Q: What does ML-r²SCAN give for SrRhCuSb2 (P4/nmm)?
A: The elastic constant (C11) is 122 GPa.

Task: estimate the ML-r²SCAN result for Ba2NiRhIn6 (R-3m).
Answer: resistivity times mean free path 37.8 ×10⁻¹⁶ Ω m²